Rough figures, taken from calculations and perturbed at random

According to approximate HSE06, the Zr-on-Hf substitution directly beside Sc occupying one Hf site in baddeleyite-type HfO2 has a binding energy of the complex formed via Sc_Hf(-1) + Zr_Hf(0) → Sc_Hf–Zr_Hf(-1) of 0.15 eV.

According to approximate HSE06, interstitial H next to interstitial H in θ-Al2O3 has an energy released by the reaction H_i(+1) + H_i(+1) → H_i–H_i(+2) of -0.32 eV.

According to approximate HSE06, Be substituting for Ga next to a Ga vacancy in zinc-blende GaAs (F-43m) (remark: Be_Ga–v_Ga can rearrange into a lower defect; v_Ga can rearrange into a lower defect) has a complex binding energy with E_F at the conduction band's bottom of -1.34 eV.

According to approximate HSE06, Al on Ga's site next to Sn on Ga's site in wurtzite GaN has an energy lowering upon pairing, Al_Ga(0) + Sn_Ga(+1) → Al_Ga–Sn_Ga(+1) of 0.06 eV.

At the approximate HSE06 level, a single O atom replacing C and B substituting for C on neighbouring sites in diamond shows a binding energy (positive if they attract) (B_C(-1) + O_C(-1) → B_C–O_C(-2)) of 0.65 eV.

At the approximate HSE06 level, a complex of a boron atom occupying a carbon site and a vacancy on the silicon site in 3C-SiC (remark: B_C–v_Si(+1) can rearrange into a lower defect; v_Si can rearrange into a lower defect) shows a fixed-charge binding energy for B_C(+1) + v_Si(0) → B_C–v_Si(+1) of 1.96 eV.

At the approximate HSE06 level, the La_Zr-W_Hf pair in Hf0.5Zr0.5O2 in hafnia's polar orthorhombic form, with Hf and Zr in alternate (001) planes (remark: La_Zr–W_Hf(-7) may not be converged; some electrons of La_Zr–W_Hf(-7) may be the host's own; the host may rearrange around La_Zr–W_Hf(-7); some electrons of W_Hf(-6) may be the host's own; W_Hf(-6) may not be converged; the host may rearrange around W_Hf(-6)) shows a stabilization energy of the pair in La_Zr(-1) + W_Hf(-6) → La_Zr–W_Hf(-7) of -0.48 eV.

At the approximate HSE06 level, Nb occupying one Zr site paired with the Ca-on-Zr substitution at nearest-neighbour distance in monoclinic ZrO2 shows a binding energy associated with Ca_Zr(-2) + Nb_Zr(+1) → Ca_Zr–Nb_Zr(-1) of -0.13 eV.